Learned estimates of DFT results for known or invented materials:

We ran ML-r2SCAN meta-GGA on a (11-20) slab of Cr2Sb2IrPbO4 (P-6m2, hexagonal) and found that its electron work function is 4.2 eV.
We ran ML-DFT (PBEsol) on RhCu7 (Fm-3m, cubic) and found that its ΔH_f is 0.0 eV atom⁻¹.
We ran ML-r²SCAN+rVV10 on amorphous Mo47B34Ge14Al5 oxide (remark: a learned potential made the glass) and found that its density (d) is 3.7 g/cm³.
When As on Al's site in Al4C2SeS (I-4) is calculated with ML-HSE06 hybrid DFT (remark: further charges may be stable), the charge-state transition level (0/−1) referenced to the VBM is 2.5 eV.
When Ge and Ba on each other's sites in Ba7YSn6Ge5 (Pm-3m) (charge: 0) is calculated with ML-r2SCAN meta-GGA, the ΔE for site exchange of a nearby atom pair is 2.5 eV.
We ran ML-HSE06 hybrid DFT on K2UW2O10 (Pnma, orthorhombic) and found that its estimated energy gap is 3.9 eV.
We ran ML-HSE06 hybrid DFT on Ta2O5 (P4mm, tetragonal) and found that its estimated energy gap is 3.7 eV.
We ran ML-r²SCAN+rVV10 on a Sr (001) coating on AlN (10−10) (wurtzite structure) (remark: this method failed a lab check) and found that its separation work is 1.4 J/m2.
When Ti0.79Ni0.21 metallic glass is calculated with ML-r2SCAN meta-GGA (remark: a learned potential made the glass), the formation energy is -0.1 eV atom⁻¹.
We ran ML-HSE06 + spin-orbit coupling on Zn0.9375Cd0.0625Se/MgS0.9375Se0.0625 on Ge(110) (remark: this method failed a lab check) and found that its band offset CBM(MgS0.9375Se0.0625) − CBM(Zn0.9375Cd0.0625Se) is 0.7 eV.
When Ag2BeSnS4 (P2, monoclinic) is calculated with ML-r²SCAN and r²SCAN+rVV10, the static k value is 9.
When CuAu(101) on RuO2(100) (rutile structure) is calculated with ML-r²SCAN+rVV10 (remark: this method failed a lab check), the separation work is 1.5 J/m2.
When CsAsS2 (C2/m, monoclinic) is calculated with ML-HSE06 hybrid DFT, the estimated energy gap is 2.5 eV.
We ran ML-HSE06 with spin-orbit coupling on Mg2PbAs2 (P-3m1, trigonal) and found that its estimated energy gap is 0.6 eV.
We ran ML-r2SCAN meta-GGA on Au with Ni in solid solution (650 K) and found that its segregation free energy at grain boundaries (ΔF_seg) is -0.2 eV.
We ran ML-r²SCAN+rVV10 on the (001) surface of Rb2GeO3 (C2/m) and found that its surface energy σ is 0.4 J/m2.
We ran ML-r2SCAN meta-GGA on BaSrPbO4 (P-1, triclinic) and found that its electron effective mass is 0.5 m_e.
When FrCdCl3 (Pbcn, orthorhombic) is calculated with ML-r²SCAN and r²SCAN+rVV10, the static k value is 8.
We ran ML-r²SCAN+rVV10 on a stack of two Cu3Te2O6I2 monolayers (remark: this method failed a lab check) and found that its work of adhesion (W_ad) is 0.27 J/m2.
We ran ML-r²SCAN+rVV10 on V2Ge3O8 (C2/m, monoclinic) and found that its modulus of rigidity is 83 GPa.
When Sr2CaF6 (P3_112, trigonal) is calculated with ML-r²SCAN+rVV10, the ΔH_f is -3.9 eV atom⁻¹.
When Na3B5O8(OH)2 (Fdd2) is calculated with ML-r²SCANh, the high-frequency dielectric constant is 2.3.
We ran ML-r2SCAN meta-GGA on the (110) surface of Er3InS6 (Pnnm) (from the bulk band edges) (remark: 4f levels left out) and found that its ionisation energy is 6.4 eV.
When a (511) slab of BaNbO(IO3)5 (Cc, monoclinic) is calculated with ML-r2SCAN meta-GGA, the surface energy σ is 0.4 J/m2.